# Output of a DFT surrogate for possibly hypothetical materials

Formula & Space group & Functional & Mean sound speed [km/s] \\
\hline
CaFe3B2 & I4/m & ML-r2SCAN & 4.18 \\
tetragonal ordered Ag3In0.5Ga0.5 & P4/mmm, no. 123 & ML-r2SCAN & 1.68 \\
Ba4Ge2CuGa & P-6m2 & ML-r²SCAN+rVV10 & 1.49 \\
Ru4PdIn5 & P4/mmm & ML-r2SCAN & 2.94 \\
monoclinic Y6BiTe5 & C2/m, no. 12 & ML-r²SCAN+rVV10 & 2.38 \\
tetragonal Ga2SiTe & I-42d, no. 122 & ML-r2SCAN & 3.04 \\
orthorhombic MoCs2OCl5 & Cmcm, no. 63 & ML-r²SCAN+U & 1.72 \\
BaPt4Sn12 & Im-3 & ML-r²SCAN+rVV10 & 1.54 \\
triclinic ordered Ca0.25Sr0.75AsO3 & P1, no. 1 & ML-r2SCAN & 2.93 \\
TaNb4Mn4Si4 & I4/m & ML-r2SCAN & 4.08 \\
Ho9Ge9Mo2Rh4 & Imma & ML-r2SCAN & 2.86 \\
Ca3Mn4Cu3Pt4O12 & P3m1 & ML-r²SCAN+rVV10 & 2.65 \\
Ni2CrV3(PO4)6 & P1 & ML-r²SCAN+U & 4.59 \\
tetragonal Zn5Cu4Mn & P4/mmm, no. 123 & ML-r2SCAN & 2.60 \\
tetragonal Zn7AuSr2 & P-4m2, no. 115 & ML-r2SCAN & 1.75 \\
monoclinic Al11RuY & C2/m, no. 12 & ML-r2SCAN & 4.12 \\